Machine-learning estimates, not calculations

Formula  Case  Theory  Long-range migration barrier [eV]
ZrO2  Be_Zr–V_Zr pair carrying total charge -6, monoclinic  ML-predicted HSE06  1.84